Estimated by a model fitted to DFT

Compound & Method & Work of separation (WoS) [J/m2] \\
\hline
YPt3 (111)/VNi3 (112) & ML-estimated r2SCAN+rVV10 & 4.04 \\
CoSn (20-21)/Rh (111) & ML-estimated r2SCAN+rVV10 & 3.79 \\